# A fitted model's guesses for materials that may not exist (not calculations)

Hf₂BiYO₇ (space group Cc), interstitial Bi diffusion, ion charge: 2, path: the easiest by ML-HSE06 on a learned potential's paths => diffusion energy barrier 0.85 eV
MgS(100) [Fm3̄m] contacted by VN(100) [Fm3̄m] by ML-r2SCAN+rVV10 with HSE06 band edges (remark: this method failed a lab check) => Schottky barrier Φn 1.50 eV
Cu8Au3Si (space group P1) by ML-DFT-r2SCAN => estimated E_gap 0.00 eV
V₂TiO₇ (space group Pa3̄), Si_Ti by an ML model of the study of a defect (r2SCAN, against HSE06's band edges, with one trapped carrier's self-interaction removed) (remark: further charges may be stable) => ΔHf of the defect at EF = E_VBM + Eg/2 in its most favorable growth limit 0.59 eV
TaC(110) (rock salt type)–La(111) interface by ML-r2SCAN+rVV10 (remark: this method failed a lab check) => ideal work of separation 3.96 J/m^2
Mg₃Sr in contact with ZrO₂ by ML-DFT-r2SCAN (remark: a learned potential made the glass; this method failed a lab check) => effective gate work function φm,eff 3.52 eV
amorphous Al64Si33Mg3 oxide by ML-DFT-r2SCAN (remark: a learned potential made the glass) => formation energy -3.04 eV per atom
AuCu₂Y₄Sb₈(001) (space group P4̄m2) by ML-r2SCAN+rVV10 => work function 4.82 eV
Te₆H₄B₂Br₂SeCl₆ (space group P2₁/c) by ML-DFT-r2SCAN => ε_elec from r2SCAN 5.36
Ca₅RaTe₆ (space group C2/m), La_Ca by ML-DFT-HSE06 (remark: further charges may be stable) => (+/0) defect level above the top of the valence band 2.26 eV
SrPo₄O₉ (space group Pmmn) by ML-DFT-r2SCAN => direction-averaged coefficient of linear thermal expansion (CLTE) at room temperature 12.4 10⁻⁶/K
TiSi-ended Ti₅Si₃(101̄1) (Mn5Si3 type)–Ba(110) interface by ML-r2SCAN+rVV10 (remark: this method failed a lab check) => ideal work of separation 1.74 J/m^2
amorphous Ta14Zr9.3Ti7.8O69 by ML-r2SCAN+rVV10 (remark: a learned potential made the glass) => dens. 6.32 g/cm^3
Ba₂In₂O₅(100) [Ima2] on a CaCN₂(011̄2) [R3̄m] substrate by ML-r2SCAN+rVV10 with HSE06 band edges => valence band discontinuity ΔEv (positive if higher in Ba₂In₂O₅) 0.61 eV
silicon barium aluminum boron oxynitride glass (Si₀.₈₄Ba₀.₀₆Al₀.₀₅B₀.₀₅O₁.₅₁₉N₀.₂₄₇) by ML-r2SCAN+rVV10 (remark: a learned potential made the glass) => tensile modulus 76 GPa
Cu2HgSnO4 (space group Pmn21), Cu migration by the interstitial mechanism, charge: 1, path: the easiest by ML-HSE06 on a learned potential's paths => diffusion energy barrier 0.18 eV
W₂Cr₃VMg₂O₁₃ (space group Cmc2₁) by ML-r2SCAN+U (remark: without LO-TO splitting) => highest Γ-point phonon frequency 815 cm^-1
Hg3ZrTe2Br6 (space group P21/c) by ML-r2SCAN+rVV10 => effective mass of a hole (m*h) 2.08 m0
Pb₂P₂S₆ (space group P2₁/c) by ML-r2SCAN+rVV10 (remark: without LO-TO splitting) => highest Γ-point phonon frequency 602 cm^-1
Cmcm ZrGe2(021) on I41/amd TiO2(101) by ML-r2SCAN+rVV10 with HSE06 band edges (remark: this method failed a lab check) => Schottky barrier Φn 0.12 eV
Mg₂BaSb₂ (space group P2₁/c) by ML-DD-r2SCANH with spin-orbit coupling => estimated E_gap 1.55 eV
In₂Mn₄Si₃H₁₀Cl₅(102) (space group Pmmm) by ML-RPBE => RPBE-calculated hydrogen adsorption energy ΔE_H* 0.34 eV
CoFe₃Pa₂(112̄) (space group Cm) by ML-r2SCAN+rVV10 => work function 3.68 eV
Ta₂LuRbO₇ (space group P2₁/c) by ML-DFT-r2SCAN => compression modulus 84 GPa